Rough figures, taken from calculations and perturbed at random

* HfZrO4 (Pc), C on O's site next to Sc on Hf's site, an ordered alloy: approximate HSE06 (remark: the host may rearrange around C_O–Sc_Hf(+3)) triple donor level (+3/+2) above E_v 2.57 eV